ML estimates for known or invented materials (not first-principles results):

Q: What does ML-r2SCAN+rVV10 give for glassy (HfO2)0.75(SiO2)0.23(TiO2)0.02 (remark: a learned potential made the glass)?
A: The ΔEf is -3.5 eV/atom.

Task: estimate the ML-r2SCAN result for the Al–Ga antisite pair in GaAl2As3 in Cc (charge: 0).
Answer: defect formation energy E_form of a closely spaced antisite pair 0.0 eV

Task: estimate the ML-r2SCAN result for a (001)-oriented surface of Ca3YCu4 in P4/mmm.
Answer: electron work function 3.0 eV

Task: estimate the ML-r2SCAN+rVV10 result for a (0001)-oriented surface of Bi2Ge3S9 in P6_3/m.
Answer: surface energy per unit area 0.2 J/m^2

Q: What does ML-r2SCAN give for RbRaAs in Pnma (remark: without LO-TO splitting)?
A: The highest Γ-point phonon frequency is 124 1/cm.

Q: What does ML-r2SCAN give for Zr5Fe11 in R-3m?
A: The ΔEf is -0.2 eV/atom.

Q: What does ML-r2SCAN give for melt-quenched amorphous Co84Nb7Si9 (remark: a learned potential made the glass)?
A: The volumetric mass density is 8.5 g/cm3.

Q: What does ML-r2SCAN with HSE06 band edges give for Co on AlN(10-10) (remark: this method failed a lab check)?
A: The n-type barrier height is 3.0 eV.

Q: What does ML-r2SCAN give for a (310)-oriented surface of Sr8In2Si in Immm?
A: The electron work function is 2.6 eV.

Q: What does ML-r2SCAN give for the (10-17) surface of LaScCu2 in R-3m?
A: The surface energy per unit area is 1.1 J/m^2.

Task: estimate the ML-r2SCAN result for FrAlS2 in R32.
Answer: ε_elec from r2SCAN 3.6

Task: estimate the ML-r2SCAN+rVV10 result for Mo(110) on ZrO2(001) (tetragonal zirconia structure) (remark: this method failed a lab check).
Answer: interfacial work of separation 2.2 J/m^2